# Surrogate-model predictions

ML-HSE06 hybrid DFT run on Mg₂NiRuSb₂ in No. 81 finished: estimated band gap E_g = 0.00 eV
ML-HSE06 hybrid DFT run on Hf14Ag5H5SeNO5 in P42/mmc finished: estimated band gap E_g = 0.00 eV
ML-PBE0 run on RbTlMnPbF₆ in No. 63 finished: estimated band gap E_g = 5.11 eV
ML-HSE06 hybrid DFT run on Fr₂PbF₄ in No. 62 finished: estimated band gap E_g = 5.31 eV
ML-HSE06 hybrid DFT run on BaU₂As₃S₁₀ in No. 15 finished: estimated band gap E_g = 2.28 eV
ML-HSEsol run on NaYCuAs₂ in No. 164 finished: estimated band gap E_g = 0.00 eV
ML-HSE06 hybrid DFT run on NaGaPo₂ in No. 140 finished: estimated band gap E_g = 0.45 eV
ML-GW (G₀W₀@HSE06) run on BaCuBS₃ in No. 12 finished: estimated band gap E_g = 2.80 eV